# Surrogate-model predictions for possibly hypothetical materials (not calculations)

Crystal, Space group, Functional, ρ × λ (best axis) [×10⁻¹⁶ Ω m²]
Cu₃Mg₂, No. 12, ML-DFT (r2SCAN), 8.5
SnInLa₂, No. 11, ML-DFT (r2SCAN), 17.1
CaNiAl3, C2, ML-DFT (r2SCAN), 13.5
Cu₄TaCa, No. 12, ML-DFT (r2SCAN), 13.0
InNi₂Pr₂, No. 15, ML-DFT (r2SCAN), 16.8
Bi₁₂Sb₂AsSe₉, No. 21, ML-r2SCAN+rVV10, 23.9
PdRuLa₂Ge₄, No. 176, ML-DFT (r2SCAN), 14.1
Ag₃CuSc₁₀N₂, No. 193, ML-DFT (r2SCAN), 23.7
Au₄InSiBi₂, No. 10, ML-DFT (r2SCAN), 9.7
CaTa15TiB12C13, P4/mmm, ML-DFT (r2SCAN), 13.2
Pd₄Hf₃As₄, No. 6, ML-DFT (r2SCAN), 121
PtLi₂Si₃, No. 194, ML-DFT (r2SCAN), 32.6